Approximate values from a learned model:

formula, theory, remark, result
GaAsSb (Sb fraction 0.75)/In₀.₁₈₇₅Al₀.₂₅Ga₀.₅₆₂₅As₀.₃₁₂₅Sb₀.₆₈₇₅ heterojunction on Al₀.₄₃₇₅Ga₀.₅₆₂₅Sb(001), ML-HSE06 + SOC, this method failed a lab check, valence band step from In₀.₁₈₇₅Al₀.₂₅Ga₀.₅₆₂₅As₀.₃₁₂₅Sb₀.₆₈₇₅ to GaAs₀.₂₅Sb₀.₇₅ 0.18 eV
InGaAs (In fraction 0.5625)/InAsP (P fraction 0.1875) heterojunction on InAs(001), ML-HSE06 + SOC, this method failed a lab check, valence band step from InAs₀.₈₁₂₅P₀.₁₈₇₅ to In₀.₅₆₂₅Ga₀.₄₃₇₅As 0.19 eV
In0.1875Al0.75Ga0.0625As/GaP0.5Sb0.5 on GaAs(001), ML-HSE06 + SOC, this method failed a lab check, valence band step from GaP₀.₅Sb₀.₅ to In₀.₁₈₇₅Al₀.₇₅Ga₀.₀₆₂₅As -0.77 eV
AlAsSb (Sb fraction 0.875)/InP heterojunction on InP(110), ML-HSE06 + SOC, this method failed a lab check, valence band step from InP to AlAs₀.₁₂₅Sb₀.₈₇₅ 0.86 eV